# Surrogate-model predictions

Calculations on the β-Al0.75In0.5Ga0.75O3/β-Al1.5In0.5O3 interface grown on β-Ga2O3(001) with an ML model of a dielectric-dependent hybrid + spin-orbit coupling (remark: this method failed a lab check) yield a conduction band offset ΔEc (positive if lower in β-Al0.75In0.5Ga0.75O3) of 0.8 eV.
With ML-r²SCAN, from the Fermi surface, we obtain for Li2In3Ge [Cm] a mean plasma frequency of 5.1 eV.